Estimated by a model fitted to DFT

Calculations on the vacancy-Zn pair (V<sub>O</sub>–Zn<sub>Zr</sub>) in monoclinic ZrO<sub>2</sub> (P2<sub>1</sub>/c) with estimated HSE06 yield a complex binding energy (neutral pair from neutral constituents, isolated defects minus complex) of 7.09 eV. Calculations on the Co-Ba pair (Co<sub>i</sub>–Ba<sub>Hf</sub>) in baddeleyite-type HfO<sub>2</sub> with estimated HSE06 yield a complex binding energy (Ba<sub>Hf</sub>[-1] + Co<sub>i</sub>[+2] ⇌ (Ba<sub>Hf</sub>-Co<sub>i</sub>)[+1], isolated defects minus complex) of 1.65 eV. Calculations on the vacancy-Re pair (V<sub>O</sub>–Re<sub>Zn</sub>) in wurtzite ZnO with ML-estimated HSE06 yield a complex binding energy (Fermi energy at the valence band edge, isolated defects minus complex) of -2.5 eV. With ML-predicted HSE06, we obtain for interstitial Cu next to interstitial N in diamond cubic Si (Fd-3m) a complex binding energy (Cu<sub>i</sub>[+1] + N<sub>i</sub>[-1] ⇌ (Cu<sub>i</sub>-N<sub>i</sub>)[0], isolated defects minus complex) of 1.48 eV. Calculations on Ti on Mo's site next to W on Mo's site in 2H-MoS2 (P63/mmc) with surrogate HSE06 yield a complex binding energy (Ti<sub>Mo</sub>[-1] + W<sub>Mo</sub>[0] ⇌ (Ti<sub>Mo</sub>-W<sub>Mo</sub>)[-1], isolated defects minus complex) of -0.1 eV. Calculations on Ge on In's site next to Y on In's site in bixbyite In2O3 (Ia-3) with surrogate HSE06 yield a complex binding energy (Ge<sub>In</sub>[+1] + Y<sub>In</sub>[0] ⇌ (Ge<sub>In</sub>-Y<sub>In</sub>)[+1], isolated defects minus complex) of 0.08 eV. Calculations on interstitial C next to interstitial Cu in wurtzite BeO (P63mc) with ML-predicted HSE06 yield a complex binding energy (C<sub>i</sub>[+1] + Cu<sub>i</sub>[+1] ⇌ (C<sub>i</sub>-Cu<sub>i</sub>)[+2], isolated defects minus complex) of 0.08 eV. Calculations on Te on N's site next to a vacancy of N in wurtzite GaN (P63mc) with estimated HSE06 yield a complex binding energy (Te<sub>N</sub>[+1] + V<sub>N</sub>[+1] ⇌ (Te<sub>N</sub>-V<sub>N</sub>)[+2], isolated defects minus complex) of 0.29 eV. Calculations on the Zn-P pair (Zn<sub>Si</sub>–P<sub>Si</sub>) in low quartz (SiO<sub>2</sub>) with surrogate HSE06 yield a complex binding energy (P<sub>Si</sub>[+1] + Zn<sub>Si</sub>[-1] ⇌ (P<sub>Si</sub>-Zn<sub>Si</sub>)[0], isolated defects minus complex) of 1.63 eV. With estimated HSE06, we obtain for the O-Li pair (O<sub>N</sub>–Li<sub>B</sub>) in hexagonal BN a complex binding energy (neutral pair from neutral constituents, isolated defects minus complex) of 6.54 eV. Calculations on As on O's site next to K on Y's site in cubic Y2O3 (Ia-3) with ML-estimated HSE06 yield a complex binding energy (As<sub>O</sub>[+3] + K<sub>Y</sub>[0] ⇌ (As<sub>O</sub>-K<sub>Y</sub>)[+3], isolated defects minus complex) of 4.2 eV. With surrogate HSE06, we obtain for the Mg-Hf pair (Mg<sub>Ga</sub>–Hf<sub>In</sub>) in InGaZnO<sub>4</sub> (P2/m) (atomically ordered alloy) a complex binding energy (Fermi energy at the conduction band edge, isolated defects minus complex) of 0.41 eV. Calculations on the Zr-F pair (Zr<sub>Ga</sub>–F<sub>O</sub>) in monoclinic Ga<sub>2</sub>O<sub>3</sub> with ML-predicted HSE06 yield a complex binding energy (F<sub>O</sub>[+1] + Zr<sub>Ga</sub>[+1] ⇌ (F<sub>O</sub>-Zr<sub>Ga</sub>)[+2], isolated defects minus complex) of -0.62 eV. With ML-estimated HSE06, we obtain for Al on C's site next to Mg on Si's site in 4H-SiC (P63mc) a complex binding energy (neutral pair from neutral constituents, isolated defects minus complex) of 2.3 eV. With ML-HSE06, we obtain for Be on Ge's site next to interstitial N in diamond-cubic Ge (Fd-3m) a complex binding energy (Be<sub>Ge</sub>[-2] + N<sub>i</sub>[+1] ⇌ (Be<sub>Ge</sub>-N<sub>i</sub>)[-1], isolated defects minus complex) of 1.35 eV. Calculations on the Co-Mn pair (Co<sub>i</sub>–Mn<sub>Ga</sub>) in zinc-blende GaP (F-43m) with ML-HSE06 yield a complex binding energy (Mn<sub>Ga</sub>[-1] + Co<sub>i</sub>[0] ⇌ (Mn<sub>Ga</sub>-Co<sub>i</sub>)[-1], isolated defects minus complex) of 0.95 eV. Calculations on Al on Cu's site next to Ge on Cu's site in Cu2O (Pn-3m) with ML-predicted HSE06 yield a complex binding energy (Al<sub>Cu</sub>[0] + Ge<sub>Cu</sub>[-1] ⇌ (Al<sub>Cu</sub>-Ge<sub>Cu</sub>)[-1], isolated defects minus complex) of 0.11 eV. With ML-HSE06, we obtain for the Ge-F pair (Ge<sub>C</sub>–F<sub>C</sub>) in diamond (C) a complex binding energy (F<sub>C</sub>[+1] + Ge<sub>C</sub>[0] ⇌ (F<sub>C</sub>-Ge<sub>C</sub>)[+1], isolated defects minus complex) of 2.31 eV. Calculations on the vacancy-Sn pair (V<sub>Si</sub>–Sn<sub>Si</sub>) in β-Si<sub>3</sub>N<sub>4</sub> with ML-predicted HSE06 yield a complex binding energy (Sn<sub>Si</sub>[-2] + V<sub>Si</sub>[-4] ⇌ (Sn<sub>Si</sub>-V<sub>Si</sub>)[-6], isolated defects minus complex) of -1.76 eV. With ML-predicted HSE06, we obtain for Cu on Ga's site next to Li on Ga's site in CuAu-I ordered InGaAs2 (P-4m2) (an ordered alloy) a complex binding energy (Fermi energy at mid-gap, isolated defects minus complex) of -0.07 eV. Calculations on Al on Ga's site next to Mg on Ga's site in zinc-blende GaAs (F-43m) with ML-HSE06 yield a complex binding energy (neutral pair from neutral constituents, isolated defects minus complex) of -0.01 eV. With estimated HSE06, we obtain for the Mn-vacancy pair (Mn<sub>i</sub>–V<sub>Si</sub>) in HfSiO<sub>4</sub> (I4<sub>1</sub>/amd) a complex binding energy (V<sub>Si</sub>[-4] + Mn<sub>i</sub>[+1] ⇌ (V<sub>Si</sub>-Mn<sub>i</sub>)[-3], isolated defects minus complex) of 4.03 eV. With estimated HSE06, we obtain for the O-Mn pair (O<sub>i</sub>–Mn<sub>i</sub>) in 2H-WS<sub>2</sub> a complex binding energy (Mn<sub>i</sub>[+2] + O<sub>i</sub>[0] ⇌ (Mn<sub>i</sub>-O<sub>i</sub>)[+2], isolated defects minus complex) of 0.42 eV. With ML-predicted HSE06, we obtain for interstitial Cl next to interstitial Fe in zinc-blende InP (F-43m) a complex binding energy (Cl<sub>i</sub>[0] + Fe<sub>i</sub>[+1] ⇌ (Cl<sub>i</sub>-Fe<sub>i</sub>)[+1], isolated defects minus complex) of 0.68 eV. Calculations on the Si-In pair (Si<sub>Al</sub>–In<sub>Al</sub>) in alpha-Al<sub>2</sub>O<sub>3</sub> (R-3c) with surrogate HSE06 yield a complex binding energy (Fermi energy at mid-gap, isolated defects minus complex) of 0.09 eV. Calculations on the N-vacancy pair (N<sub>i</sub>–V<sub>Al</sub>) in 2H-AlN with ML-estimated HSE06 yield a complex binding energy (neutral pair from neutral constituents, isolated defects minus complex) of 4.38 eV. With estimated HSE06, we obtain for the Ag-Ag pair (Ag<sub>Cd</sub>–Ag<sub>Cd</sub>) in zinc-blende CdTe (F-43m) a complex binding energy (Ag<sub>Cd</sub>[0] + Ag<sub>Cd</sub>[0] ⇌ (Ag<sub>Cd</sub>-Ag<sub>Cd</sub>)[0], isolated defects minus complex) of 0.17 eV. With ML-HSE06, we obtain for the Ta-Mo pair (Ta<sub>W</sub>–Mo<sub>W</sub>) in 2H-WSe<sub>2</sub> a complex binding energy (Mo<sub>W</sub>[0] + Ta<sub>W</sub>[-1] ⇌ (Mo<sub>W</sub>-Ta<sub>W</sub>)[-1], isolated defects minus complex) of -0.16 eV. With ML-HSE06, we obtain for the O-Lu pair (O<sub>N</sub>–Lu<sub>Si</sub>) in sinoite (Si<sub>2</sub>N<sub>2</sub>O) a complex binding energy (Lu<sub>Si</sub>[-1] + O<sub>N</sub>[-1] ⇌ (Lu<sub>Si</sub>-O<sub>N</sub>)[-2], isolated defects minus complex) of 0.47 eV. With estimated HSE06, we obtain for the vacancy-Be pair (V<sub>O</sub>–Be<sub>La</sub>) in rhombohedral LaAlO<sub>3</sub> a complex binding energy (neutral pair from neutral constituents, isolated defects minus complex) of 3.77 eV. With ML-estimated HSE06, we obtain for the Mo-C pair (Mo<sub>Sn</sub>–C<sub>O</sub>) in romarchite (SnO) a complex binding energy (neutral pair from neutral constituents, isolated defects minus complex) of 0.5 eV. With surrogate HSE06, we obtain for F on O's site next to Sn on Ti's site in rutile TiO2 (P42/mnm) a complex binding energy (F<sub>O</sub>[0] + Sn<sub>Ti</sub>[0] ⇌ (F<sub>O</sub>-Sn<sub>Ti</sub>)[0], isolated defects minus complex) of -0.01 eV.